Values estimated by a neural network for known or invented materials.

Calculations on a hexagonal TaSi2(0001) contact to orthorhombic GeAsSe(001), coincidence cell 2 with ML-r2SCAN+rVV10 with HSE06 band edges (remark: this method failed a lab check) yield a φ_Bp of 1.2 eV.

Calculations on a trigonal ZrTe2(0001) contact to orthorhombic GeAsSe(001) with ML-r2SCAN+rVV10 with HSE06 band edges (remark: this method failed a lab check) yield a φ_Bp of 1.1 eV.